Crystal; Space group; Functional; Remark; top zone-centre optical mode [cm-1]
Ca3MoTe2As6; P-6m2, no. 187; ML-r²SCAN+rVV10; without LO-TO splitting; 268
NaCu2PSe4; I-42m, no. 121; ML-r2SCAN; without LO-TO splitting; 378